Compound	Symmetry	Theory	C13 [GPa]
rhombohedral YPt3	R-3m	ML-r²SCAN	129
trigonal Mn7Ga2	P-31m	ML-r²SCAN	27